{"formula": "perovskite ScRhO₃", "xc": "ML-PBEsol+U", "ionic permittivity": 13.4}
{"formula": "Zn₅In₂Se₈", "sg": "I4̄m2, #119", "xc": "ML-r²SCAN and r²SCAN+rVV10", "ionic permittivity": 3.38}
{"formula": "NiMoO₃F₂", "sg": "P2₁/m, #11", "xc": "ML-r²SCAN and HSE06", "ionic permittivity": 6.7}
{"formula": "Er₂TeS₂", "sg": "Pnma, #62", "xc": "ML-r²SCAN", "ionic permittivity": 11.1}
{"formula": "ZnCd₂Se₃", "sg": "R3̄m, #166", "xc": "ML-r²SCAN", "ionic permittivity": 13.3}
{"formula": "IrAs3", "sg": "Im-3", "xc": "ML-r²SCAN", "ionic permittivity": 3.60}
{"formula": "CaSc₂NbO₆", "sg": "P2₁/c, #14", "xc": "ML-PBEsol+U", "ionic permittivity": 21.1}
{"formula": "CaMgSb", "sg": "C2/m", "xc": "ML-r²SCAN and r²SCAN+rVV10", "ionic permittivity": 7.3}
{"formula": "Cd₂Ga₃P₃Se₂", "sg": "Imm2, #44", "xc": "ML-r²SCAN and r²SCAN+rVV10", "ionic permittivity": 2.98}
{"formula": "Ca₃Al₂WO₉", "sg": "P3̄m1, #164", "xc": "ML-r²SCAN", "ionic permittivity": 23.8}
{"formula": "CsRbBeCl₄", "sg": "P2₁/m, #11", "xc": "ML-r²SCAN and r²SCAN+rVV10", "ionic permittivity": 3.38}
{"formula": "Sc₂₄W₃SO₄₈", "sg": "R3̄, #148", "xc": "ML-r²SCAN", "ionic permittivity": 19.7}
{"formula": "LaSc₃O₆", "sg": "P2₁/m, #11", "xc": "ML-r²SCAN", "ionic permittivity": 18.1}
{"formula": "CrSnSeO₆", "sg": "P4₂nm, #102", "xc": "ML-r²SCAN+U and HSE06", "ionic permittivity": 8.5}
{"formula": "Na₄Sr₇Si₂Te₉Se₁₅", "sg": "P1̄, #2", "xc": "ML-r²SCAN and r²SCAN+rVV10", "ionic permittivity": 7.9}
{"formula": "La₂CuRuO₆", "sg": "R3, #146", "xc": "ML-r²SCAN+U and HSE06", "ionic permittivity": 21.5}
{"formula": "BAsO₃", "sg": "R3, #146", "xc": "ML-r²SCAN", "ionic permittivity": 2.63}
{"formula": "RbBiS₂", "sg": "R3̄m, #166", "xc": "ML-r²SCAN and r²SCAN+rVV10", "ionic permittivity": 36.9}
{"formula": "TlCuFe₂Se₂S₂", "sg": "Ccc2, #37", "xc": "ML-r²SCAN and r²SCAN+rVV10", "ionic permittivity": 5.4}
{"formula": "Y2CrO6", "sg": "Pnnm", "xc": "ML-r²SCAN+U and HSE06", "ionic permittivity": 15.5}
{"formula": "MgB₂C₂", "sg": "I4/mcm, #140", "xc": "ML-r²SCAN", "ionic permittivity": 7.2}
{"formula": "La₂GaScO₆", "sg": "C2/m, #12", "xc": "ML-r²SCAN", "ionic permittivity": 24.8}
{"formula": "SiOF₂", "sg": "Ama2, #40", "xc": "ML-r²SCAN", "ionic permittivity": 1.39}
{"formula": "CsAg₃Se₂", "sg": "P3̄m1, #164", "xc": "ML-r²SCAN and r²SCAN+rVV10", "ionic permittivity": 2.33}
{"formula": "Rb₆Ba₁₀CaRu₆O₃₀", "sg": "P1̄, #2", "xc": "ML-r²SCAN and HSE06", "ionic permittivity": 13.0}
{"formula": "Zn₂Bi₂O₅", "sg": "P2₁/c, #14", "xc": "ML-r²SCAN", "ionic permittivity": 19.0}
{"formula": "RbAgTe", "sg": "P213", "xc": "ML-r²SCAN", "ionic permittivity": 3.82}
{"formula": "CeNCl", "sg": "P4/nmm, #129", "xc": "ML-r²SCAN", "ionic permittivity": 18.6}
{"formula": "ZnMgIn₄S₈", "sg": "Cm, #8", "xc": "ML-r²SCAN+rVV10 and PBEsol+U", "ionic permittivity": 5.1}
{"formula": "Fr₂AgAuF₆", "sg": "I4/mmm, #139", "xc": "ML-r²SCAN and r²SCAN+rVV10", "ionic permittivity": 3.17}
{"formula": "Mg₃SbP", "sg": "P4/mbm, #127", "xc": "ML-r²SCAN", "ionic permittivity": 11.2}
{"formula": "LiZnP (lithium zinc phosphide)", "sg": "P3₁12, #151", "xc": "ML-r²SCAN", "ionic permittivity": 7.4}